Estimates, from a fitted model

# ML-estimated Debye temperature Θ_D [K]
Mo0.83Re0.17 = 426
Nb0.4Mn0.6 = 399
Sr11Ti6SiO21 = 485
Ti2Ir3Au4 = 252
KAs2 = 185
BaDyPt = 150
Tc0.1Xe0.9 = 79.4
cubic ZrRhGa (space group No. 216) = 282